formula, space group, method, remark, result
Pm-3m LaMg(100) on P42/mnm SnO2(100), -, ML-r²SCAN+rVV10 with HSE06 band edges, this method failed a lab check, n-type Schottky barrier -0.7 eV
Pu₂Zn₄Te₃S₅, #122, ML-r²SCAN+rVV10, -, "lattice contribution to the thermal conductivity at 300 K (directional average, single isotope per element, r2SCAN + BTE) 2.8 W/(m·K)"